Crystal, Functional, Density [g/cm³]
a-Si0.53Al0.33Sr0.14Ox, an ML model of a learned potential, 2.72
amorphous Si69Sc31 oxide, an ML model of a learned potential, 2.58
a-La0.36Mg0.34Si0.3Ox, an ML model of a learned potential, 4.39
a-Se0.54As0.38Ge0.08, an ML model of a learned potential, 4.19
a-Ge0.52S0.43Te0.05, an ML model of a learned potential, 3.84
melt-quenched amorphous GaSeS (atomic ratio Ga:Se:S = 43:50:7), an ML model of a learned potential, 4.38
amorphous tantalum titanium oxynitride (Ta0.5Ti0.5O1.196N0.703), an ML model of a learned potential, 6.05
amorphous Ge34Pt33Sr33 oxide, an ML model of a learned potential, 4.60